formula; symmetry; functional; gap to the next-higher conduction band in the same spin channel [eV]
Co2NaCsO8; C2/m, No. 12; ML-r²SCAN; 0.04
GeFeV4S12; P21, No. 4; ML-r2SCAN+U; 0.01
RuBiMnBa2Cl7; P212121, No. 19; ML-r2SCAN+rVV10; 0.02
SrMo3Sb2(AsO4)6; P1; ML-r2SCAN+U; 0.05
Ba4Mn3TiO12; R-3m; ML-r2SCAN+U; 0.00
LaGaVO5; C2/c; ML-r2SCAN+U; 0.04
ScMnKTe3; Cmcm, No. 63; ML-r2SCAN+rVV10; 0.03
CrBaKH6; F-43m, No. 216; ML-r²SCAN; 0.39
ScCrO3; R-3; ML-r2SCAN+U; 0.03
Rb2EuMoPO8; Ibca; ML-r²SCAN; 0.01
Ba8La3Ru3O21; P1; ML-r²SCAN; 0.04
MoMnZn2O6; P1, No. 1; ML-r2SCAN+U; 0.48
Cu2Cr4Pu3Na15O32; R3m, No. 160; ML-r²SCAN; 0.02
Ni2H3F6; C2/c, No. 15; ML-r²SCAN; 0.02
LiBeMoF8; I-4; ML-r2SCAN+U; 0.16
CuSr2SeO6; I4/m, No. 87; ML-r²SCAN; 1.78
FeSrGe2F8; P-1, No. 2; ML-r2SCAN+U; 0.31
RuTlKO4; P-1, No. 2; ML-r2SCAN+rVV10; 0.02
CeLaO2Se; P3m1, No. 156; ML-r²SCAN; 0.13
Np4Mn5ZrO15; P1; ML-r2SCAN+U; 0.05
Cr3MnAs6Te2O24; P1, No. 1; ML-r2SCAN+U; 0.15
CuSrF5; C2/c, No. 15; ML-r²SCAN; 0.09
CrCaP2O7; P-1, No. 2; ML-r2SCAN+U; 0.14
IrBa3O5; C2/c, No. 15; ML-r²SCAN; 0.01